Task: estimate the ML-r²SCAN+rVV10 with HSE06 band edges result for Zn$_2$SnO$_4$(011) [spinel (111)] on top of trigonal La$_2$O$_3$(0001).
Answer: VBO (Zn$_2$SnO$_4$ relative to La$_2$O$_3$) -0.23 eV

Task: estimate the ML-r2SCAN result for a neutral Al vacancy in AlIn$_5$Nb (No. 147) (Al-rich).
Answer: defect formation energy 0.72 eV

Task: estimate the ML-HSE06 result for Ca6Nb2O11 (P1).
Answer: electronic dielectric constant 3.61

Task: estimate the ML-r2SCAN result for UPGa (No. 38).
Answer: rigidity modulus 58 GPa

Q: What does ML-r2SCAN give for a neutral As vacancy in La2CuAgAs2O2 (P-4m2) (As-rich)?
A: The defect formation energy is 0.72 eV.

Task: estimate the ML-r2SCAN result for Sn6SiO8 (P21).
Answer: r2SCAN-calculated ε$_{inf}$ 5.30

Q: What does ML-r2SCAN give for RhPt3Au4 (P4/mmm)?
A: The plasma frequency is 5.55 eV.

Task: estimate the ML-HSE06 result for C20H20N2O6 (P-1).
Answer: electronic dielectric constant 2.92

Task: estimate the ML-r2SCAN result for amorphous Al72Si19Mo9 oxide (remark: a learned potential made the glass).
Answer: static relative permittivity 8.1

Task: estimate the ML-HSE06 + SOC result for the junction between In$_x$Ga$_{1-x}$As (x = 0.9375) and AlAs$_{1-x}$P$_x$ (x = 0.875) grown on GaAs(001) (remark: this method failed a lab check).
Answer: VBO (In$_{0.9375}$Ga$_{0.0625}$As relative to AlAs$_{0.125}$P$_{0.875}$) 1.13 eV

Task: estimate the ML-r2SCAN result for a neutral O vacancy in NbY$_3$O$_7$ (No. 63) (O-rich).
Answer: defect formation energy 5.85 eV

Task: estimate the ML-r2SCAN result for RhSnSc$_6$ (No. 204) (remark: without LO-TO splitting).
Answer: highest-frequency Γ mode without LO–TO splitting 248 cm-1